Estimates, from a fitted model

# ML-estimated forbidden gap [electron volts]; ML-estimated optical dielectric constant; ML-estimated static dielectric constant; ML-estimated highest phonon frequency [cm⁻¹]
CdAgSbS3: 1.9, 7.8, 21.0, 327
Sn0.8Ge3.2Te3Se: 0.59, 31.2, 81, 174
Er2GeBi2Te7: 0.26, 18.8, 62, 177
NaNb2B3Te10: 0.8, 9.7, 13.8, 699
Ca6Ce4B14O33: 4.1, 2.99, 10.3, 1341
Cu2Zn0.19Cd0.81SnS4: 1.4, 7.4, 11.0, 353
Na2HgGe2Se6 (Cc): 2.1, 5.9, 11.6, 325
FeS0.95Te0.05: 0.70, 10.7, 18.5, 370